Within ML-r²SCAN, IrPtRuTa in #47 is found to have a permittivity at 633 nm (ε2) of 34.8. Within ML-r²SCAN, Au2ErHf2Ti in #186 is found to have a permittivity at 633 nm (ε2) of 21.6. Within ML-r²SCAN, Cu4Li2Pt7Sb4 in #123 is found to have a permittivity at 633 nm (ε2) of 18.2. YAuAl3 in I4mm was studied in ML-r²SCAN, where its permittivity at 633 nm (ε2) equals 28.1.